Estimates, from a fitted model

# ML-estimated incompressibility [GPa]; ML-estimated atomic volume [Å³]; ML-estimated shear modulus [GPa]
Nd6Ti2Ir6O25 | 175, 12.5, 65
Yb(RuSb3)4 | 100, 23, 50.1
K6CaGd2HfF18 | 43.9, 16.1, 21.7
SnBi2O5 | 76, 14.8, 44.8
YHf2Ag2N7 | 141, 12.9, 73
O4ScTa | 195, 11.5, 87
Ba2TbGa | 20.0, 40, 10.1
HgSe0.9S0.1 | 56, 27, 14.9